Rough figures, taken from calculations and perturbed at random

approximate HSE06 gives Al migration by the vacancy mechanism in ZnTe [F-43m] (zinc-blende, on Zn's site, paired with a vacancy of Zn, charge -1) a migration barrier (in all three dimensions) of 1.45 eV.
approximate r2SCAN gives vacancy-mediated Te_Ge (V_Ge partner) in charge state -2 in Ge [Fd-3m] (diamond-cubic) a rate-limiting migration barrier (in all three dimensions) of 1.29 eV.
approximate r2SCAN gives Ge migration by the interstitial mechanism in SiC [F-43m] (3C, charge 0) a migration barrier (in all three dimensions) of 1.41 eV.